Surrogate-model predictions

When CoB (110)/Si (100) is calculated with ML-predicted r²SCAN+rVV10 (remark: this method failed a lab check: work of separation), the ideal work of separation (W_sep) is 3.69 J/m².
When Ru (10-11)/ZrN (100) is calculated with ML-predicted r²SCAN+rVV10, the ideal work of separation (W_sep) is 3.25 J/m².
We ran ML-predicted r²SCAN+rVV10 on Pmmn Cu3Al(001) on Pnma Ca2Si(100) (remark: this method failed a lab check: work of separation) and found that its ideal work of separation (W_sep) is 1.51 J/m².
We ran ML-predicted r²SCAN+rVV10 on α-W (100)/LaTaO4 (100) (remark: this method failed a lab check: work of separation) and found that its ideal work of separation (W_sep) is 1.54 J/m².
When KHoS2 (10-14)/K2S3 (110) is calculated with ML-predicted r²SCAN+rVV10, the ideal work of separation (W_sep) is 0.39 J/m².
We ran ML-predicted r²SCAN+rVV10 on I4/m Ta4N5(001) on Pm-3m YPd3(111) and found that its ideal work of separation (W_sep) is 2.49 J/m².
We ran ML-predicted r²SCAN+rVV10 on Cu3Sn (100)/TiGa3 (101) and found that its ideal work of separation (W_sep) is 2.52 J/m².
When Ga2Te5 (100)/BaS3 (101) is calculated with ML-predicted r²SCAN+rVV10, the ideal work of separation (W_sep) is 0.43 J/m².
We ran ML-predicted r²SCAN+rVV10 on Fe (110)/Ba2OTe (001) (remark: this method failed a lab check: work of separation) and found that its ideal work of separation (W_sep) is 0.76 J/m².
We ran ML-predicted r²SCAN+rVV10 on Tb (10-10)/YB2 (10-11) and found that its ideal work of separation (W_sep) is 2.53 J/m².
When Cmcm HfGe2(001) on Pnma LaCrO3(001) is calculated with ML-predicted r²SCAN+rVV10 (remark: this method failed a lab check: work of separation), the ideal work of separation (W_sep) is 1.63 J/m².
We ran ML-predicted r²SCAN+rVV10 on NbPd3 (101)/InAs (110) (remark: this method failed a lab check: work of separation) and found that its ideal work of separation (W_sep) is 2.5 J/m².
We ran ML-predicted r²SCAN+rVV10 on P63/mmc Ti2AlC(0001) on P63/mmc CrSb(0001) and found that its ideal work of separation (W_sep) is 3.07 J/m².
We ran ML-predicted r²SCAN+rVV10 on TiB2 (10-11)/CaI2 (0001) (remark: this method failed a lab check: work of separation) and found that its ideal work of separation (W_sep) is 0.33 J/m².
When NdCd (111)/TaSb2 (10-1) is calculated with ML-predicted r²SCAN+rVV10, the ideal work of separation (W_sep) is 2.1 J/m².
When Ag2ZnSnS4 (001)/TiO2 (112) (I4_1/amd) is calculated with ML-predicted r²SCAN+rVV10, the ideal work of separation (W_sep) is 0.47 J/m².
When Ni3S2 (10-11)/RuO2 (110) is calculated with ML-predicted r²SCAN+rVV10, the ideal work of separation (W_sep) is 1.31 J/m².
When As (0001)/PdS (110) is calculated with ML-predicted r²SCAN+rVV10 (remark: this method failed a lab check: work of separation), the ideal work of separation (W_sep) is 0.47 J/m².
We ran ML-predicted r²SCAN+rVV10 on YPd3 (100)/AlInAs2 (112) [zincblende (110)] (remark: this method failed a lab check: work of separation) and found that its ideal work of separation (W_sep) is 2.28 J/m².
When Fd-3m ZnRh2O4(100) on I4/mmm Ba3In2O6(001) is calculated with ML-predicted r²SCAN+rVV10, the ideal work of separation (W_sep) is 1.83 J/m².
We ran ML-predicted r²SCAN+rVV10 on Pt2Si (101)/V3Sn (100) and found that its ideal work of separation (W_sep) is 3.37 J/m².
When Ca (100)/RuAl (100) is calculated with ML-predicted r²SCAN+rVV10, the ideal work of separation (W_sep) is 2.88 J/m².
We ran ML-predicted r²SCAN+rVV10 on Ti (0001)/RbLuS2 (0001) (remark: this method failed a lab check: work of separation) and found that its ideal work of separation (W_sep) is 0.33 J/m².
When PdSb2 (110)/cubic ZnS (110) is calculated with ML-predicted r²SCAN+rVV10 (remark: this method failed a lab check: work of separation), the ideal work of separation (W_sep) is 0.82 J/m².